Values estimated by a neural network for possibly hypothetical materials (not calculations):

ML-r²SCAN+rVV10 run on marcasite-type CuSe2(010)/monoclinic Nb2O5(100) interface (remark: this method failed a lab check) finished: work of separation = 0.4 J/m²
ML-r2SCAN meta-GGA run on TaAl2 [#227] finished: plasma energy in r2SCAN = 4.2 eV